BeTe(001) contacted by Hf5Si3 was studied in ML-r²SCAN with HSE06 band edges (remark: this method failed a lab check), where its electron barrier equals 1.67 eV.
AlGaN2(10-10) contacted by BePd was studied in ML-r²SCAN with HSE06 band edges (remark: this method failed a lab check), where its electron barrier equals 1.88 eV.
Within ML-r²SCAN with HSE06 band edges, 4H-SiC(000-1) contacted by Zr6FeAl2 (remark: this method failed a lab check) is found to have an electron barrier of 1.31 eV.
La3Sn7 on AlN(0001) was studied in ML-r²SCAN with HSE06 band edges (remark: this method failed a lab check), where its electron barrier equals 2.31 eV.
Within ML-r²SCAN with HSE06 band edges, AlN(000-1) contacted by HfSi (remark: this method failed a lab check) is found to have an electron barrier of 2.23 eV.
Within ML-r²SCAN with HSE06 band edges, H-terminated diamond(001) contacted by Ta3B4 (remark: this method failed a lab check) is found to have an electron barrier of 4.91 eV.
Within ML-r²SCAN with HSE06 band edges, diamond(001) contacted by PtSi (remark: this method failed a lab check) is found to have an electron barrier of 4.72 eV.
diamond(110) contacted by Ca2In was studied in ML-r²SCAN with HSE06 band edges (remark: this method failed a lab check), where its electron barrier equals 4.09 eV.